Machine-learning estimates (not calculations)

Ca4MgO5 (space group I4/mmm, tetragonal) / ML-hybrid DFT (HSE06) / high-frequency relative permittivity: 3.3
Ti2Zr2Si3Ge3 (space group I-43m, cubic) / ML-DFT-PBEsol / modulus of rigidity: 91 GPa
Zn4Er5 (space group Cmce, orthorhombic) / ML-DFT (r2SCAN) / electron-phonon resistivity at 300 K: 95 μΩ·cm
CuHo3GeS7 (space group P63, hexagonal), at 300 kelvin / ML-DFT (r2SCAN) / κ_lat without phonon-isotope scattering: 1.8 W m⁻¹ K⁻¹
1L PdS2 supported on Re(10-10) / ML-r2SCAN+rVV10 / ideal work of separation (unrelaxed): 5.3 J m⁻²
1L PdS2 supported on AuAl2(111) / ML-r2SCAN+rVV10 with HSE06 band edges (remark: this method failed a lab check) / Φ_Bn: 0.7 eV
CuBa2As3 (space group Fmmm, orthorhombic) / ML-DFT (r2SCAN) / predicted band gap E_g: 0.0 eV
Co2LaCaN2 (space group P-4m2, tetragonal), (100)-oriented surface / ML-DFT (r2SCAN) / surface energy σ: 1.4 J m⁻²